CaBiFeTiO6 [Pc] was studied in ML-DFT-HSE06, where its optical permittivity ε_opt equals 5.74. Within ML-DFT-HSE06, LuAlCO [P63mc] is found to have an optical permittivity ε_opt of 6.33. SrGe2Ga2O8 [P4/n] was studied in ML-DFT-HSE06, where its optical permittivity ε_opt equals 2.87. K2Mo3P2O15 [C2] was studied in ML-DFT-r2SCAN, where its optical permittivity ε_opt equals 3.18. Within ML-DFT-HSE06, ordered Mg0.5Hg0.5S [Pmc21] is found to have an optical permittivity ε_opt of 5.16. Within ML-DFT-r2SCAN, Rb2PdAs2 [Cmcm] is found to have an optical permittivity ε_opt of 7.04. Within ML-DFT-r2SCAN, SrCa2O3 [P-3m1] is found to have an optical permittivity ε_opt of 3.50. GaFeO3 [I-4m2] was studied in ML-DFT-r2SCAN, where its optical dielectric constant calculated with r2SCAN equals 5.14. La2LuTa3O12 [P-1] was studied in ML-DFT-r2SCAN, where its optical permittivity ε_opt equals 4.48. Within ML-DFT-r2SCAN, ZnGa2AlON3 [P63mc] is found to have an optical dielectric constant calculated with r2SCAN of 4.85. Within ML-DFT-HSE06, Cs2MgGe2S6 [Fdd2] is found to have an optical permittivity ε_opt of 3.64. Within ML-r2SCANh, melilite-type Dy2Be2GeO7 is found to have an optical permittivity ε_opt of 3.41. SrHClO [P21/c] was studied in ML-r2SCAN+rVV10 and HSE06, where its optical permittivity ε_opt equals 2.70. CuOs2F12 [P-1] was studied in ML-r2SCAN+U and HSE06, where its optical permittivity ε_opt equals 2.68. Cu3W2O9 [P-1] was studied in ML-r2SCAN and PBEsol+U, where its optical permittivity ε_opt equals 4.76. Within ML-DFT-HSE06, Ba2CoGe2S7 [P-421m] is found to have an optical permittivity ε_opt of 4.72. ordered MgTe0.5Se0.5 [P3m1] was studied in ML-r2SCAN and r2SCAN+rVV10, where its optical permittivity ε_opt equals 4.66. CaMoP2O7 [P-1] was studied in ML-r2SCAN+U and HSE06, where its optical permittivity ε_opt equals 3.03. Within ML-r2SCAN and HSE06, CoSi3P3 [Cm] is found to have an optical permittivity ε_opt of 14.2. Within ML-HSE06, on the structure from r2SCAN+U, Ni2TiSi2O8 [Cc] is found to have an optical permittivity ε_opt of 3.60. Cs4HgAsBr5F4 [Cmmm] was studied in ML-DFT-r2SCAN, where its optical dielectric constant calculated with r2SCAN equals 3.06. Within ML-r2SCAN+rVV10 and PBEsol+U, Ba2MnP2 [Ibam] is found to have an optical permittivity ε_opt of 9.6. Within ML-r2SCANh, Sr2Y3GeO7 [R-3] is found to have an optical permittivity ε_opt of 4.43. NaMgAlTe3 [Cm] was studied in ML-DFT-r2SCAN, where its optical dielectric constant calculated with r2SCAN equals 5.14. HgReAs2Se2 [P3m1] was studied in ML-DFT-r2SCAN, where its optical dielectric constant calculated with r2SCAN equals 13.3. Within ML-DFT-r2SCAN, Zn3O(OH)4 [P-3m1] is found to have an optical dielectric constant calculated with r2SCAN of 3.29. RbGe3NbO9 [P-6c2] was studied in ML-DFT-r2SCAN, where its optical permittivity ε_opt equals 3.13. Ag2BaSiS4 [I-42m] was studied in ML-DFT-r2SCAN, where its optical dielectric constant calculated with r2SCAN equals 5.67. Within ML-DFT-r2SCAN, CdNi4Se4S [Imm2] is found to have an optical permittivity ε_opt of 12.7. Rb2ZnBr4 (rubidium zinc bromide) [P21] was studied in ML-r2SCAN and r2SCAN+rVV10, where its optical permittivity ε_opt equals 2.80. Within ML-r2SCAN and r2SCAN+rVV10, C8H22N2O7 [P21] is found to have an optical permittivity ε_opt of 2.36. Within ML-DFT-r2SCAN, Rb2WO6 [P2/c] is found to have an optical dielectric constant calculated with r2SCAN of 2.75.